Compound  Functional  Interfacial energy γ [J m-2]
ScP on 3C-SiC(110)  ML-r²SCAN  2.61
Ni2B on InGaAs2(001)  ML-r²SCAN  1.32